Properties predicted by machine learning for materials that may not exist:

* Nb3Cu2Ga3 [P-62m]: ML-r²SCAN lowest volume plasmon energy Ep 17.4 eV
* Mo5As4 [P4/nmm]: ML-r²SCAN lowest volume plasmon energy Ep 22.6 eV